Estimates, from a fitted model

# ML-estimated Debye temperature [kelvin]; ML-estimated ΔH_f [eV/atom]; ML-estimated bulk modulus K [GPa]; ML-estimated Young's modulus [GPa]; ML-estimated melting point [K]
TmEuSb2: 200, -1.2, 53, 73, 1905
SrGeAl0.7Ga0.3: 280, -0.55, 50, 80, 1325
Li0.3Ta0.9Cs0.1S2: 230, -1.3, 53, 72, 1554
Tm2InO2: 250, -2.7, 83, 100, 1859
Cr0.25Si2Mo0.75 (P6422, #181): 720, -0.40, 195, 370, 2001
SrNiAs: 270, -0.9, 70, 90, 1433
NbAlRe: 410, -0.40, 223, 300, 2245
YbAs2Ge2: 260, -0.56, 66, 90, 1244
Mg2LaIr3: 260, -0.50, 136, 140, 1770
NdMo2Si2C: 420, -0.51, 164, 240, 2106
EuNi2Si2: 330, -0.70, 106, 150, 1640
La2Ni2Pd: 200, -0.50, 75, 64, 1145
Tb7Al3: 210, -0.36, 54, 69, 1274
LiPRuS5: 280, -0.65, 33.8, 44, 962
YPdCd2: 220, -0.60, 83, 90, 1241
EuSeBr: 170, -2.0, 34.9, 43, 1288